Compound & Symmetry & Method & Remark & Result \\
\hline
Sc7AlNb2P10 & R-3m & ML-DFT (r2SCAN) & - & E_f -1.39 eV/atom \\
Hf4CuSi4 on Si(111), with segregated Hf & - & ML-r2SCAN with HSE06 band edges & this method failed a lab check & φ_Bn 0.32 eV \\